These calculated values have been blurred a little, so none is exact

{"compound": "alpha-Al₂O₃", "space_group": "R3̄c", "system": "Ca_Al–Hᵢ center", "method": "approximate DFT-HSE06", "charge-state transition level (+/0) under the CBM [eV]": 6.81}
{"compound": "HfZrO₄", "space_group": "Pc", "system": "Ta_Hf–V_O center, an ordered alloy", "method": "approximate DFT-HSE06", "charge-state transition level (+/0) under the CBM [eV]": 1.15}